Surrogate-model predictions

Formula  Theory  Remark  Ideal work of separation [J m-2]
tetragonal ZrH₂ (112) on top of cubic AuZn (100)  ML-predicted r2SCAN+rVV10  -  2.21
cubic CoSi (100) on top of cubic Ti₂C (111)  ML-predicted r2SCAN+rVV10  -  4.66
cubic Nb₃Ge (100) on top of rhombohedral B (011̄2)  ML-predicted r2SCAN+rVV10  this method failed a lab check: work of separation  5.37
Fm-3m Co2MnSn(110) on P6/mmm TaB2(10-11)  ML-predicted r2SCAN+rVV10  -  3.53
cubic Ag (100) on top of orthorhombic V₂C (110)  ML-predicted r2SCAN+rVV10  -  3.01
tetragonal Sr₂Nb₅O₉ (001) on top of hexagonal Ho (101̄1)  ML-predicted r2SCAN+rVV10  -  2.41
rhombohedral Sr₂NI (101̄4) on top of tetragonal Sm₂O₂Te (103)  ML-predicted r2SCAN+rVV10  -  0.92
cubic GaSb (110) on top of tetragonal CdSnP₂ (101)  ML-predicted r2SCAN+rVV10  -  0.84